# Surrogate-model predictions

| crystal | symmetry | case | method | remark | result |
|---|---|---|---|---|---|
| Te0.56Ge0.24Sb0.15Se0.05 glass | - | - | ML-DFT-r2SCAN | a learned potential made the glass | zero-frequency dielectric constant 34.5 |
| AlSe | P-62c | interstitial Al, in the growth that favours it most | ML-r2SCAN+rVV10 with HSE06 band edges | further charges may be stable | defect formation energy at mid-gap 2.07 eV |
| Np2Tc3Ge4 | P21/c | - | ML-DFT-r2SCAN | - | E_f -0.46 eV per atom |
| orthorhombic Co2Si (101) deposited on orthorhombic Ti9Se2 (010) | - | - | ML-r2SCAN+rVV10 | this method failed a lab check | work of separation 3.43 J m⁻² |
| Pr2Be2TiO7(100) surface | P-421m | from the bulk band edges | ML-DFT-r2SCAN | 4f levels left out | ionization potential (IP) 5.74 eV |
| Na10Be4Si4O17 | P-43m | - | ML-PBE0 | without LO-TO splitting | maximum zone-center phonon frequency (no LO-TO splitting) 1085 cm-1 |
| aluminum silicon strontium oxynitride glass (Si/(Al+Si+Sr) = 0.38, Sr/(Al+Si+Sr) = 0.15, N/(N+O) = 0.4) | - | - | ML-DFT-HSE06 | a learned potential made the glass | estimated band gap including tail states 4.07 eV |
| Se0.4Mo0.3Ge0.17Sb0.13 glass | - | - | ML-DFT-r2SCAN | a learned potential made the glass | zero-frequency dielectric constant 18.5 |
| Al3Sc (111)/WSi2 (110) (molybdenum disilicide structure) interface | - | - | ML-r2SCAN+rVV10 | this method failed a lab check | work of separation 3.03 J m⁻² |
| Ti20Fe4N23 | P4/mmm | - | ML-DFT-r2SCAN | - | modulus of elasticity in shear 182 GPa |
| TiV2CoP2 | Pmc21 | - | ML-DFT-r2SCAN | - | plasma energy 1.43 eV |
| Ba3Nb4Ge4 | I-43m | Ge–Nb exchange defect, charge: 0 | ML-DFT-r2SCAN | - | defect formation energy E_form of a closely spaced antisite pair 2.60 eV |
| V2MoCr | Fm-3m | (111) surface | ML-r2SCAN+rVV10 | - | surface energy σ 3.22 J m⁻² |
| InAlAs2 with a B0.6Si0.4O1.7 overlayer | - | - | ML-r2SCAN with hybrid band edges | a learned potential made the glass; this method failed a lab check | CBO (B0.6Si0.4O1.7 relative to InAlAs2) 3.85 eV |
| film of cubic Ca (110) on orthorhombic FeP2 (010) | - | - | ML-r2SCAN+rVV10 with HSE06 band edges | this method failed a lab check | electron injection barrier 0.37 eV |
| film of cubic Sr3SnO (100) on orthorhombic GeSe (001) | - | - | ML-r2SCAN+rVV10 with HSE06 band edges | this method failed a lab check | electron injection barrier 0.70 eV |